| Compound | Space group | Method | Reflectance (λ = 450 nm) [%] |
|---|---|---|---|
| tetragonal Fe$_8$Ga | I4/mmm | ML-r²SCAN | 50.7 |
| rhombohedral EuSe$_3$Te$_4$Y$_8$ | R$\bar{3}$m | ML-r2SCAN+rVV10 | 23.1 |
| tetragonal Co$_4$P$_2$RhSr | P4/mmm | ML-r²SCAN | 48.6 |
| monoclinic NbSe$_6$Zr$_2$ | C2/m | ML-r2SCAN+rVV10 | 23.5 |
| monoclinic Au$_4$Co$_3$Rh$_9$Sb$_2$Y$_6$ | P2/m | ML-r²SCAN | 50.3 |
| orthorhombic AgVZr | Pmma | ML-r²SCAN | 55.1 |
| rhombohedral CFe$_5$Ge$_2$La$_4$Sn | R3m | ML-r²SCAN | 45.8 |
| rhombohedral Co$_2$Cu$_9$RhSc$_4$Zr$_2$ | R$\bar{3}$m | ML-r²SCAN | 50.4 |